ML estimates for materials that may not exist

1. AlNiSb₂ (P3̄m1): ML-r2SCAN average sound speed v_avg 2.72 km s⁻¹
2. VFe₅C₆ (C2/m): ML-r2SCAN average sound speed v_avg 5.26 km s⁻¹
3. Cu₂Au₂Mg₂Sr (R3̄m): ML-r2SCAN average sound speed v_avg 2.14 km s⁻¹
4. Pt₆NiCr (P4/mmm): ML-r2SCAN average sound speed v_avg 2.51 km s⁻¹
5. HgCdTe2 (P-4m2): ML-r2SCAN+rVV10 average sound speed v_avg 1.58 km s⁻¹
6. Rh₃AsS₄ (I4̄2m): ML-r2SCAN+rVV10 average sound speed v_avg 3.27 km s⁻¹
7. RuPt2P6 (P-31m): ML-r2SCAN average sound speed v_avg 4.24 km s⁻¹
8. CrGeO₄H (Cc): ML-r2SCAN average sound speed v_avg 5.32 km s⁻¹
9. C₁₂H₈ThN₈ (P2₁): ML-r2SCAN+rVV10 average sound speed v_avg 2.04 km s⁻¹
10. In₂Mn₂V₃ (R3̄m): ML-r2SCAN average sound speed v_avg 3.23 km s⁻¹
11. Mg2Ag2In3 (Pc): ML-r2SCAN average sound speed v_avg 1.85 km s⁻¹
12. Ca₂GeAuN₄ (P6̄m2): ML-r2SCAN average sound speed v_avg 2.98 km s⁻¹
13. InRhMg₂ (P6₃/mmc): ML-r2SCAN average sound speed v_avg 2.34 km s⁻¹
14. Ag3TaSe4 (Pmn21): ML-r2SCAN average sound speed v_avg 1.26 km s⁻¹
15. PtCu₄Y₂Si₄ (Fmmm): ML-r2SCAN average sound speed v_avg 3.39 km s⁻¹
16. Mo3Si2 (P4/mbm): ML-r2SCAN average sound speed v_avg 4.47 km s⁻¹
17. AlZn₂TiSr₄ (R3̄m): ML-r2SCAN average sound speed v_avg 2.39 km s⁻¹
18. Cr₂HfCP (Cmcm): ML-r2SCAN average sound speed v_avg 3.86 km s⁻¹
19. PdIr₂HfMg (P4/mmm): ML-r2SCAN average sound speed v_avg 2.73 km s⁻¹
20. SnCr (Cmme): ML-r2SCAN average sound speed v_avg 2.77 km s⁻¹
21. C₁₂H₁₄AuO₅N₂ (P2₁/c): ML-r2SCAN+rVV10 average sound speed v_avg 1.85 km s⁻¹
22. Mn₂HfY₈B₈ (I4/mmm): ML-r2SCAN average sound speed v_avg 3.74 km s⁻¹
23. Sn₂Ir₂Fe (R3̄m): ML-r2SCAN average sound speed v_avg 2.40 km s⁻¹
24. PtMo₂Al (I4/mmm): ML-r2SCAN average sound speed v_avg 3.32 km s⁻¹
25. Ni₈Ti (I4/mmm): ML-r2SCAN average sound speed v_avg 3.76 km s⁻¹
26. Fr3Cu3Ni4F21 (P-6): ML-r2SCAN+U average sound speed v_avg 2.60 km s⁻¹
27. Sn₂ZnCa (P4/mmm): ML-r2SCAN average sound speed v_avg 2.02 km s⁻¹
28. NiCu₂Ge₄ (R3̄m): ML-r2SCAN average sound speed v_avg 2.66 km s⁻¹
29. Ga₁₄In₄ZnTeAs₁₈ (P1̄): ML-r2SCAN+rVV10 average sound speed v_avg 3.00 km s⁻¹
30. Ir₈Ru₄Sm (I4/mmm): ML-r2SCAN average sound speed v_avg 3.21 km s⁻¹
31. Sn₄IrNi₃Sr₂ (P4̄m2): ML-r2SCAN average sound speed v_avg 2.29 km s⁻¹
32. Ag₄SbP₁₀ (R3m): ML-r2SCAN average sound speed v_avg 2.88 km s⁻¹